Surrogate-model predictions

{"formula": "AlAs", "sg": "F-43m", "case": "W migration by the interstitial mechanism, zinc-blende, charge +1", "xc": "ML-r2SCAN meta-GGA", "migration barrier [eV]": 1.19}
{"formula": "SiC", "sg": "P63mc", "case": "Ta migration by the interstitial mechanism, 4H, charge +1", "xc": "surrogate r2SCAN meta-GGA", "migration barrier [eV]": 2.46}